Within ML-r2SCAN meta-GGA, LiAlTiO4 (No. 91) is found to have a mean lattice thermal conductivity with one isotope of each element at 300 K by the Boltzmann equation in r2SCAN of 10.7 W/(m K).
Within ML-r2SCAN meta-GGA, Be2Si9O20 (No. 111) (temperature: 300) is found to have a mean lattice thermal conductivity with one isotope of each element at 300 K by the Boltzmann equation in r2SCAN of 5.3 W/(m K).
Mg10Zn2Ga6Se9O12 (No. 2) was studied in ML-r2SCAN+rVV10, where its mean lattice thermal conductivity with one isotope of each element at 300 K by the Boltzmann equation in r2SCAN equals 6.2 W/(m K).
Ba4ScSbO8 (No. 65) (temperature: 300 K) was studied in ML-r2SCAN meta-GGA, where its isotopically pure lattice thermal conductivity equals 4.8 W/(m K).
BaScBSe4 (C2/c) was studied in ML-r2SCAN meta-GGA, where its mean lattice thermal conductivity with one isotope of each element at 300 K by the Boltzmann equation in r2SCAN equals 1.15 W/(m K).
Within ML-r2SCAN+rVV10, PbAu2O5 (Imma) (at 300 K) is found to have an isotopically pure lattice thermal conductivity of 6.1 W/(m K).
DyLu3W4Cl4O16 (No. 43) was studied in ML-r2SCAN meta-GGA, where its mean lattice thermal conductivity with one isotope of each element at 300 K by the Boltzmann equation in r2SCAN equals 1.34 W/(m K).
Within ML-r2SCAN meta-GGA, InGaO3 (No. 33) is found to have a mean lattice thermal conductivity with one isotope of each element at 300 K by the Boltzmann equation in r2SCAN of 2.64 W/(m K).
Cs5AlZn2Sb4 (Cmmm) (temperature: 300) was studied in ML-r2SCAN+rVV10, where its mean lattice thermal conductivity with one isotope of each element at 300 K by the Boltzmann equation in r2SCAN equals 0.42 W/(m K).
Within ML-r2SCAN+U, V2FeN2O9F3 (No. 2) (temperature: 300 K) is found to have an isotopically pure lattice thermal conductivity of 2.84 W/(m K).
Within ML-r2SCAN+rVV10, AgFe2GaTe4 (No. 121) (temperature: 300 K) is found to have an isotopically pure lattice thermal conductivity of 3.4 W/(m K).
Within ML-r2SCAN+rVV10, Rb2CuTaSe4 (No. 70) (temperature: 300 K) is found to have an isotopically pure lattice thermal conductivity of 0.71 W/(m K).
Within ML-r2SCAN+rVV10, Mg2CdCuSe4 (No. 121) (temperature: 300 K) is found to have an isotopically pure lattice thermal conductivity of 5.3 W/(m K).
Within ML-r2SCAN+U, IrAs3O9 (No. 9) (temperature: 300 K) is found to have an isotopically pure lattice thermal conductivity of 3.12 W/(m K).
Within ML-r2SCAN meta-GGA, VFe2SnO6F3 (No. 12) (temperature: 300 K) is found to have an isotopically pure lattice thermal conductivity of 5.4 W/(m K).
Mg2GeO4 (No. 12) (temperature: 300 K) was studied in ML-r2SCAN meta-GGA, where its isotopically pure lattice thermal conductivity equals 13.4 W/(m K).